Surrogate-model predictions for known or invented materials

palladium bismuth antimonide (Pd₁₂Bi₃Sb) (P4/mmm, no. 123); ML-r2SCAN; resistivity times mean free path along best axis 10.9 ×10⁻¹⁶ Ω m²
NpTaO6 (C2/m); ML-PBEsol+U; ionic permittivity 25.7
MgNi2Sn2 (P-3m1); ML-r2SCAN; elastic constant (C44) 52.1 GPa
intermetallic Y₆Mg₅Mn (Cmmm, no. 65); ML-r2SCAN; permittivity at 633 nm (ε2) 15.1
intermetallic Ir₂AgZn₃ (Cmmm, no. 65); ML-r2SCAN; interband ε2 (5 eV) 7.22
thorium scandium tantalum germanide (ThSc₂Ta₄Ge₆) (P4/mmm, no. 123); ML-r2SCAN; isochoric specific heat at 298 K 0.207 J/(g K)
intermetallic Lu₂AlNi₂ (Immm, no. 71); ML-r2SCAN; width of hyperbolic range 0.000 eV
BrCoNbF₆ (Imma, no. 74); ML-r²SCAN+U; Curie Weiss temperature -16 K